crystal, theory, energy per unit interface area [J/m^2]
Yb3Ge5 on diamond(111), ML-DFT-r2SCAN, 3.5